Estimates for ideal, clean interfaces

1. ZrGeTe4(010) with an YGe3(010) overlayer: ML-predicted r²SCAN+rVV10 (remark: this method failed a lab check: work of separation) work of separation 1.48 J/m²
2. rhombohedral Al2O3(0001) with a Ta4AlC3(0001) overlayer: ML-predicted r²SCAN+rVV10 (remark: this method failed a lab check: work of separation) work of separation 1.39 J/m²
3. Mg(0001) with a HfMo2(100) overlayer: ML-predicted r²SCAN+rVV10 work of separation 2.71 J/m²
4. Na2S(111) with a Cu2CdSnS4(001) overlayer: ML-predicted r²SCAN+rVV10 work of separation 0.59 J/m²
5. I41/amd WB(001) on Im-3m Ta(100): ML-predicted r²SCAN+rVV10 work of separation 5.02 J/m²
6. ZnO(10-10) with a Pd2Si(10-10) overlayer: ML-predicted r²SCAN+rVV10 (remark: this method failed a lab check: work of separation) work of separation 1.75 J/m²
7. CsGeI3(11-20) with a SiSe2(010) overlayer: ML-predicted r²SCAN+rVV10 work of separation 0.16 J/m²
8. SiS2(010) with a Sb2S3(100) overlayer: ML-predicted r²SCAN+rVV10 work of separation 0.16 J/m²
9. Fd-3m NdPt2(111) on Cmcm CaAg(010): ML-predicted r²SCAN+rVV10 work of separation 2.1 J/m²
10. SrMg(110) with a Nb2Se3(10-1) overlayer: ML-predicted r²SCAN+rVV10 work of separation 1.28 J/m²
11. ZrPtGe(001) with an In(110) overlayer: ML-predicted r²SCAN+rVV10 work of separation 2.28 J/m²
12. Fm-3m Ag(110) on P63/mmc InGaO3(0001): ML-predicted r²SCAN+rVV10 (remark: this method failed a lab check: work of separation) work of separation 0.91 J/m²
13. Pm-3m TbMg(100) on Cmcm La3TaO7(100): ML-predicted r²SCAN+rVV10 (remark: this method failed a lab check: work of separation) work of separation 1.63 J/m²
14. CaCO3(0001) with a Ta2Ni(110) overlayer: ML-predicted r²SCAN+rVV10 (remark: this method failed a lab check: work of separation) work of separation 1.4 J/m²
15. cubic ZnS(100) with a SrMoO4(001) overlayer: ML-predicted r²SCAN+rVV10 work of separation 0.85 J/m²
16. Bi(0001) on top of MoN(10−11) (δ-MoN structure): ML-predicted r²SCAN+rVV10 (remark: this method has passed no lab check, and failed one on pairs that react) work of separation 1.39 J/m²
17. Nb4O5(201) with a Zr(0001) overlayer: ML-predicted r²SCAN+rVV10 work of separation 3.32 J/m²
18. CoGa3(001) with a VB(010) overlayer: ML-predicted r²SCAN+rVV10 work of separation 4.13 J/m²
19. RuAl2(111) with a TiTe2(0001) overlayer: ML-predicted r²SCAN+rVV10 (remark: this method failed a lab check: work of separation) work of separation 0.92 J/m²
20. hexagonal MoS2(0001) with a TiSb2(110) overlayer: ML-predicted r²SCAN+rVV10 (remark: this method failed a lab check: work of separation) work of separation 0.45 J/m²
21. Mg(0001) with a LaZn5(0001) overlayer: ML-predicted r²SCAN+rVV10 work of separation 2.3 J/m²
22. ThGe(100) with a Nb3Pt(110) overlayer: ML-predicted r²SCAN+rVV10 work of separation 3.11 J/m²
23. CoGa3(001) with a LaSe(100) overlayer: ML-predicted r²SCAN+rVV10 work of separation 1.89 J/m²
24. MgBr2(0001) with a NaErS2(10-14) overlayer: ML-predicted r²SCAN+rVV10 work of separation 0.22 J/m²